Estimated by a model fitted to DFT

We ran ML-estimated HSE06 on the Mg_Ga substitutional defect next to a vacancy on the Ga sublattice in wurtzite GaN and found that its fixed-charge binding energy (q = -1) is 0.03 eV.
When one Na atom in place of a host Hf atom and Mg on the Hf sublattice on neighbouring sites in monoclinic HfO2 is calculated with ML-HSE06, the pair binding energy at total charge 0 is 1.16 eV.
We ran estimated HSE06 on substitutional Si on the Cd site and the W_Cd substitutional defect side by side in zinc-blende CdTe (F-43m) and found that its binding energy (attraction positive) for Si_Cd(0) + W_Cd(0) → Si_Cd–W_Cd(0) is 0.3 eV.
We ran estimated HSE06 on a Na atom at an interstitial site next to a Si atom at an interstitial site in silicon and found that its binding energy (positive if they attract) (Na_i(+1) + Si_i(0) → Na_i–Si_i(+1)) is 0.56 eV.
When the first-neighbour pair formed by the Pd-on-C substitution and a single Zn atom replacing C in C (Fd-3m) is calculated with surrogate HSE06, the binding energy at E_F = the valence band's top is 4.91 eV.
When a fluorine interstitial paired with interstitial sodium in zinc-blende ZnS is calculated with ML-HSE06, the charge-neutral pair binding energy is 3.52 eV.
When a complex of substitutional Fe on the Mg sublattice and a Mn interstitial in rock-salt MgO is calculated with estimated HSE06, the binding energy (positive if they attract) (Fe_Mg(+1) + Mn_i(+3) → Fe_Mg–Mn_i(+4)) is -1.24 eV.
We ran surrogate HSE06 on P on Si's site next to interstitial Mn in 3C-SiC (F-43m) and found that its binding energy when E_F lies at the conduction band's bottom is 0.35 eV.